Rb2Cd2Ge2O7 in P-31m, (10-10) surface by ML-r²SCAN+rVV10 → ionization potential (IP) 4.7 eV
monolayer GaTe on Ti(10-11) by ML-r²SCAN+rVV10 → unrelaxed work of separation W_sep 3.2 J/m²
Hg₂Nb₉O₈ in R3m, no. 160, (0001) face by ML-DFT (r2SCAN) → work function φ 5.3 eV
CaCdSn in P6̄m2, no. 187, (112̄0) face by ML-DFT (r2SCAN) → work function φ 3.9 eV